Surrogate-model predictions

Within surrogate r²SCAN+rVV10, a film of kagome CoSn(0001) on trigonal V₆C₅(0001) is found to have an ideal work of separation (W_sep) of 5.32 J/m².

a film of tetragonal NbAs(103) on hexagonal YB₂(112̄0) was studied in surrogate r²SCAN+rVV10, where its ideal work of separation (W_sep) equals 2.1 J/m².

Within surrogate r²SCAN+rVV10, a film of tetragonal NbPd₃(101) on hexagonal Mg(101̄0) is found to have an ideal work of separation (W_sep) of 3.08 J/m².

Within surrogate r²SCAN+rVV10, a film of hexagonal Nb₂GaC(0001) on tetragonal Pt₃Ge(211) is found to have an ideal work of separation (W_sep) of 5.13 J/m².

a film of L12 VRh₃(110) on hexagonal NbN(101̄1) was studied in surrogate r²SCAN+rVV10, where its ideal work of separation (W_sep) equals 4.87 J/m².

Cmcm Hf3AlN(010) on Pm-3m RbCaF3(100) was studied in surrogate r²SCAN+rVV10 (remark: this method failed a lab check: work of separation), where its ideal work of separation (W_sep) equals 1.17 J/m².

Within surrogate r²SCAN+rVV10, a film of tetragonal TiAl(101) on hexagonal Tc(101̄1) is found to have an ideal work of separation (W_sep) of 5.27 J/m².

Within surrogate r²SCAN+rVV10, an Al₃Sc(111)/YF₃(001) stack (remark: this method failed a lab check: a work of adhesion's change between two substrates) is found to have a separation work of 0.8 J/m².

a film of orthorhombic FeP₂(010) on tetragonal AlGaAs₂(112) [zincblende (110)] was studied in surrogate r²SCAN+rVV10, where its ideal work of separation (W_sep) equals 1.08 J/m².

Within surrogate r²SCAN+rVV10, Im-3m Cs(100) on I4/mmm Pa(110) is found to have an ideal work of separation (W_sep) of 0.68 J/m².

a film of trigonal Ti₆O(0001) on tetragonal CuGaSe₂(101) was studied in surrogate r²SCAN+rVV10 (remark: this method failed a lab check: work of separation), where its ideal work of separation (W_sep) equals 2.69 J/m².

Within surrogate r²SCAN+rVV10, a film of C15 ScNi₂(100) on rutile IrO₂(110) is found to have an ideal work of separation (W_sep) of 4.52 J/m².